ML-r2SCAN predicts that monoclinic Al6InMn2Pd2 (P2_1) has a plasma frequency ωp of 2.52 eV. ML-DD-r²SCANH with spin-orbit coupling predicts that hexagonal B2GaLuO6 (P-62c) has a predicted energy band gap of 7.87 eV. ML-r2SCAN predicts that tetragonal Fe3Ga14Sc3Y3Zn9 (I4/mmm) has a plasma frequency ωp of 2.41 eV. ML-r2SCAN predicts that cubic O5Si2Tl2 (Fm-3m) has a high-frequency dielectric constant ε∞ of 3.34.